Estimated by a model fitted to DFT

| compound | system | functional | result |
|---|---|---|---|
| baddeleyite-type HfO2 | La_Hf-F_i complex | surrogate HSE06 | defect-pair binding energy for La_Hf(0) + F_i(0) → La_Hf–F_i(0) 1.79 eV |
| 4H-SiC | Mg atom occupying a C site next to an O_i interstitial | ML-estimated HSE06 | complex binding energy, Mg_C(+2) + O_i(0) → Mg_C–O_i(+2) 2.32 eV |
| α-Al2O3 | In substituting for Al and the Zn_Al substitutional defect on neighbouring sites | ML-predicted HSE06 | neutral-state association energy 0.1 eV |
| α-quartz SiO2 | nearest-neighbour pair of Na at a site normally held by Si and substitutional P on the Si site | estimated HSE06 | binding energy (attraction positive) for Na_Si(+1) + P_Si(+1) → Na_Si–P_Si(+2) 0.31 eV |